Machine-learning estimates, not calculations

ML-estimated HSE06 gives the La-O pair (La_i–O_i) in hexagonal lanthanum oxide (remark: shallow levels aren't counted) a transition level ε(+1/−1) measured from the VBM of 4.58 eV.